Rough figures, taken from calculations and perturbed at random.

With exchange and correlation described by approximate r2SCAN, the upper bound on the migration barrier (in all three dimensions) for tin hopping between interstitial positions in HfO2 (Pca2_1, polar orthorhombic, q = 0) is about 1.94 eV.
Using approximate HSE06, we find that the binding energy (positive if they attract) (between neutral defects) for Hf on Ge's site next to a vacancy of Ge in alpha-quartz GeO2 (P3121) (remark: v_Ge can rearrange into a lower defect) is about 1.97 eV.
For the F_O–W_Hf center in ordered Hf0.5Zr0.5O2 (Pc, an ordered alloy), the binding energy (positive if they attract) (F_O(+1) + W_Hf(-2) → F_O–W_Hf(-1)) expected from approximate r2SCAN is about 0.81 eV.
The upper bound on the migration barrier (in all three dimensions) obtained with approximate r2SCAN for vanadium migration by the interstitial mechanism in La2O3 (P-3m1, hexagonal, charge +2, unpaired electrons: 3) (remark: The lowest form's or the saddle's largest moves, in the smaller cell and then in HSE06, add up to over 0.8 Å, so HSE06's value is less sure) is 2.58 eV.
For vacancy-assisted diffusion of substitutional magnesium on aluminum sites in Al, we find the approximate r2SCAN vacancy formation energy to be 1.00 eV.
The approximate r2SCAN number for the segregation energy per defect of the O-segregated Σ3(112) Mo GB (3-fold cell, interstitial site 2) is -1.5 eV.
For a solid solution of manganese in platinum at a temperature of 700 K, the segregation energy at the deepest site at the approximate r2SCAN level of theory is about -0.06 eV.
